Every entry in this file is a machine-learned estimate of what the listed functional would return, not a calculated or measured result. Some random noise has been added.

The energy of segregation (dopant at the optimal interface site minus dopant in the semiconductor) obtained with ML-estimated r2SCAN for interstitial Pd in the interfacial region of Ta2C/Si(001) (remark: an idealized interface) is -2.6 eV.
The ML-estimated r2SCAN+rVV10 result for the work of separation (relaxed, with the impurity staying on whichever surface gives the lower energy) of the Al(111)/C49-type HfSi2(101) interface after the addition of 5.3e14 atoms/cm² of B (remark: this method has passed no lab check, and failed one on pairs that react) is about 2.3 J/m².
ML-estimated HSE06 predicts the binding energy (separated minus paired, all defects neutral) for an interstitial Mo atom adjacent to an interstitial Cu atom in In2O3 to be -0.2 eV.
The table lists the ML-estimated HSE06 neutral-pair binding energy for silicon with the Ru-on-Si substitution sitting right next to a substitutional Fe atom as 1.5 eV.
Applied to an extra Sc atom between lattice sites immediately neighbouring a vacant Mo site in bulk 2H-MoS2, ML-estimated HSE06 gives the pairing energy (isolated neutral defects minus neutral pair, positive if bound) as 4.29 eV.
This section concerns interstitial Sc next to the H-on-O substitution in rutile GeO2, whose neutral-state binding energy in ML-estimated HSE06 is about 1.2 eV.
The ML-estimated HSE06 number for the binding energy (energy released when two neutral defects form a neutral pair) of zircon, ZrSiO4 with one Cu atom in an interstitial position sitting right next to P substituting for Zr is 3.25 eV.
Our ML-estimated r2SCAN estimate of the solute segregation energy (energy with the dopant at its preferred interface site less that with it in the semiconductor) for interstitial Ag at the interface that Si(001) forms with CoAl (remark: an idealized interface) is -2.1 eV.
The relaxed film-substrate work of separation for the Fe(110)/Co-ended FeSi-type CoSi(111) interface after the addition of 0.33 ML of C (remark: not checked against measurements), according to ML-estimated r2SCAN, is about 4.0 J/m2.
We report the ML-estimated HSE06 binding energy for interstitial H and substitutional P on the Si site on neighbouring sites in SiGe (F-43m) (remark: all defects neutral) as about 0.93 eV.
This section concerns Mo on the Ge sublattice with W on the Ge sublattice as its nearest neighbour in Ge, whose neutral-pair binding energy in ML-estimated HSE06 is 1.6 eV.
For the interface segregation energy (referenced to the dopant inside the semiconductor, negative if the best interface site attracts it) of interstitial Li at the plane of contact between Hf5Ge3 and Ge(111) (remark: an idealized interface), ML-estimated r2SCAN yields -0.66 eV.
Result for germanium containing vanadium at an interstitial site and the Zr interstitial as nearest neighbours, ML-estimated HSE06 level, pair binding strength (energy by which the neutral pair lies below its separate neutral constituents): 1.6 eV.
With exchange and correlation described by ML-estimated r2SCAN, the interface segregation energy (referenced to the dopant inside the semiconductor, negative if the best interface site attracts it) for Ga at a site normally held by Ge at an interface site in the amorphous Sc0.9Si0.1O1.55/Ge(001) stack (remark: an idealized interface; a learned potential made the glass) is -0.65 eV.
The short answer is that the ML-estimated r2SCAN film-substrate work of separation (including relaxation, with the impurity remaining on the surface where it is more stable) for the TiN(001)/BaO-ended BaTiO3(001) (cubic perovskite structure) boundary decorated with S at 3.8 atoms per nm² (remark: not checked against measurements) is 0.4 J/m².
Evaluating the relaxed adhesion energy (work per area to split the interface, minimized over which surface keeps the impurity) for the RuAl(110)-on-Re-ended rhenium diboride-type ReB2(0001) interface carrying 12.8 atoms of Cl per square nanometre (remark: this method has passed no lab check, and failed one on pairs that react) with ML-estimated r2SCAN+rVV10 gives about 1.64 J/m².
In the ML-estimated HSE06 description of bulk 2H-WSe2 containing Fe substituting for W and the Bi-on-W substitution as nearest neighbours, the binding energy (energy released when two neutral defects form a neutral pair) is 0.4 eV.
